tetragonal BaTi4N4 (space group P-42m, tetragonal), (001) surface | ML-r2SCAN | work function 2.38 eV